compound  symmetry  case  functional  remark  result
amorphous aluminum silicon titanium oxide (Si/(Al+Si+Ti) = 0.27, Ti/(Al+Si+Ti) = 0.06)  -  -  ML-r2SCAN  a learned potential made the glass  predicted E_g (with band tails) 3.26 eV
RhTe on ZnO(0001)  -  -  ML-r2SCAN with HSE06 band edges  this method failed a lab check  Schottky barrier to the conduction band -0.65 eV
Ba0.5Pb0.5Hf0.25Sn0.75O3/potassium tantalate heterostructure on a (001) Sr0.5Pb0.5Sn0.75Ti0.25O3 substrate  -  -  an ML model of a dielectric-dependent hybrid+SOC  this method failed a lab check  valence band offset ΔE_v (positive if lower in KTaO3) 0.25 eV
HfSi3 on amorphous Al2O3  -  -  ML-r2SCAN  a learned potential made the glass; this method failed a lab check  Φ_m,eff 4.10 eV
amorphous ScTaO4 on GaSb  -  -  ML-r2SCAN with hybrid band edges  a learned potential made the glass; this method failed a lab check  conduction band discontinuity (ScTaO4 minus GaSb) 1.76 eV
Re3Nb in contact with a-ZrO2, interfacial oxygen 4.5 nm⁻²  -  -  ML-r2SCAN  a learned potential made the glass  unrelaxed work of separation 3.38 J/m2
niobium-germanium/AlGaN2(000-1)  -  -  ML-r2SCAN with HSE06 band edges  this method failed a lab check  Schottky barrier to the conduction band 1.80 eV
Tl(0001) on VSi2(11−21) (C40 structure)  -  -  ML-r2SCAN+rVV10  this method failed a lab check  work of separation (WoS) 1.25 J/m2
Mg3Ti4N2  P6_3/mmc  neutral N vacancy, N-rich  ML-r2SCAN  -  defect formation enthalpy ΔH_f 4.46 eV
PdRe2O8  P-4  -  ML-HSE06  -  predicted band gap 3.33 eV
CrB on F-terminated diamond(110)  -  -  ML-r2SCAN  -  interface energy -1.73 J/m2
amorphous aluminum gallium yttrium oxide (Al0.49Ga0.31Y0.2O1.5)  -  -  ML-HSE06  a learned potential made the glass  predicted E_g (with band tails) 4.85 eV